rhombohedral Na₈PbO₆ (R3̄) / ML-r²SCAN / K0 60 GPa
MgAs2O6 (P42/mnm) / ML-r²SCAN / K0 214 GPa
orthorhombic CsMgP₃WO₁₁ (Imma) / ML-r²SCAN / K0 71 GPa
rhombohedral Al₄GeTe₄ (R3̄m) / ML-r2SCAN+rVV10 / K0 27.0 GPa
hexagonal MnCo₂Al₂B (P6₃/mmc) / ML-r²SCAN / K0 151 GPa
trigonal Pd₂Mg₁₂Al₇ (P3̄) / ML-r²SCAN / K0 60 GPa
Li2BiSbS4 (Pmn21) / ML-r2SCAN+D4 / K0 29.6 GPa
monoclinic CuNOF₄ (P2₁/m) / ML-r2SCAN+rVV10 / K0 34.4 GPa